Surrogate-model predictions for real and hypothetical materials (not simulated directly)

Task: estimate the ML-r2SCAN+rVV10 result for 1L WSSe (S side down) on a Rh(111) electrode.
Answer: Wad (unrelaxed) 1.43 J/m^2

Task: estimate the ML-r2SCAN+rVV10 result for monolayer MoTe2 on Ni(111).
Answer: Wad (unrelaxed) 1.37 J/m^2

Q: What does ML-r2SCAN+rVV10 give for 1L TiS3 on a TaSe2 electrode?
A: The Wad (unrelaxed) is 0.29 J/m^2.

Q: What does ML-r2SCAN+rVV10 give for monolayer α-In2Se3 (octahedral In down) on TiN(100)?
A: The Wad (unrelaxed) is 1.04 J/m^2.

Q: What does ML-r2SCAN+rVV10 give for 1L BiOBr on a Bi(01-12) electrode?
A: The Wad (unrelaxed) is 0.25 J/m^2.

Q: What does ML-r2SCAN+rVV10 give for monolayer InSe on Hf(0001)?
A: The Wad (unrelaxed) is 4.65 J/m^2.

Task: estimate the ML-r2SCAN+rVV10 result for 1L WSi2N4 on an In(101) electrode.
Answer: Wad (unrelaxed) 0.32 J/m^2

Q: What does ML-r2SCAN+rVV10 give for monolayer HfSe2 on Td-WTe2?
A: The Wad (unrelaxed) is 0.25 J/m^2.

Task: estimate the ML-r2SCAN+rVV10 result for 1L HfS2 on a V(110) electrode.
Answer: Wad (unrelaxed) 2.86 J/m^2

Task: estimate the ML-r2SCAN+rVV10 result for 1L HfS2 on a Zr(10-10) electrode.
Answer: Wad (unrelaxed) 2.88 J/m^2

Task: estimate the ML-r2SCAN+rVV10 result for 1L ZrNCl on a Bi(01-12) electrode.
Answer: Wad (unrelaxed) 0.25 J/m^2

Q: What does ML-r2SCAN+rVV10 give for 1L ZrS2 on a RuAl(110) electrode?
A: The Wad (unrelaxed) is 1.99 J/m^2.

Task: estimate the ML-r2SCAN+rVV10 result for 1L GaS on an Al(100) electrode.
Answer: Wad (unrelaxed) 0.27 J/m^2

Q: What does ML-r2SCAN+rVV10 give for monolayer ZrSe2 on IrO2(110)?
A: The Wad (unrelaxed) is 0.40 J/m^2.

Task: estimate the ML-r2SCAN+rVV10 result for monolayer BiOI on Re(0001).
Answer: Wad (unrelaxed) 0.72 J/m^2

Q: What does ML-r2SCAN+rVV10 give for 1L ZrS2 on a Zr(0001) electrode?
A: The Wad (unrelaxed) is 3.31 J/m^2.